{"formula": "C2/m CoGe(001) on a Fm-3m ScN(100) substrate", "xc": "ML-r2SCAN+rVV10 with HSE06 band edges", "remark": "this method failed a lab check", "Schottky barrier Φ_n [eV]": 0.1}
{"formula": "I4/mmm ZrAl3(001) on Ia-3 Y2O3(110)", "xc": "ML-r2SCAN+rVV10 with HSE06 band edges", "remark": "this method failed a lab check", "Schottky barrier Φ_n [eV]": 1.4}
{"formula": "I4/mmm TiAl3(112) on P63mc InN(10-10)", "xc": "ML-r2SCAN+rVV10 with HSE06 band edges", "remark": "this method failed a lab check", "Schottky barrier Φ_n [eV]": -0.8}
{"formula": "Pm-3m PdCu3(110) on an I41/amd TiO2(101) substrate", "xc": "ML-r2SCAN+rVV10 with HSE06 band edges", "remark": "this method failed a lab check", "Schottky barrier Φ_n [eV]": 0.1}
{"formula": "Fm-3m Au(111) on a R-3c GaF3(0001) substrate, fit 2", "xc": "ML-r2SCAN+rVV10 with HSE06 band edges", "remark": "this method failed a lab check", "Schottky barrier Φ_n [eV]": 2.1}
{"formula": "I4/mcm Zr2Si(001) on I-42d CuInSe2(110), fit 2", "xc": "ML-r2SCAN+rVV10 with HSE06 band edges", "remark": "this method failed a lab check", "Schottky barrier Φ_n [eV]": -0.2}
{"formula": "P4/mbm Mo3B2(201) on a Pca21 ZrO2(110) substrate", "xc": "ML-r2SCAN+rVV10 with HSE06 band edges", "remark": "this method failed a lab check", "Schottky barrier Φ_n [eV]": 1.7}
{"formula": "P63/mmc Be(0001) on a F-43m ZnTe(110) substrate", "xc": "ML-r2SCAN+rVV10 with HSE06 band edges", "remark": "this method failed a lab check", "Schottky barrier Φ_n [eV]": 0.9}
{"formula": "I41/amd Mo2N(001) on a R-3m Ba3P2O8(0001) substrate, fit 2", "xc": "ML-r2SCAN+rVV10 with HSE06 band edges", "remark": "this method failed a lab check", "Schottky barrier Φ_n [eV]": 2.7}
{"formula": "I4/mmm MoSi2(001) on Cmc21 Si2N2O(010), fit 3", "xc": "ML-r2SCAN+rVV10 with HSE06 band edges", "remark": "this method failed a lab check", "Schottky barrier Φ_n [eV]": 3.8}
{"formula": "R-3m PtCoO2(01-12) on F-43m ZnSe(100)", "xc": "ML-r2SCAN+rVV10 with HSE06 band edges", "remark": "this method failed a lab check", "Schottky barrier Φ_n [eV]": 1.5}
{"formula": "Pnma Co2Si(100) on F-43m ScAuSn(110)", "xc": "ML-r2SCAN+rVV10 with HSE06 band edges", "remark": "this method failed a lab check", "Schottky barrier Φ_n [eV]": 0.3}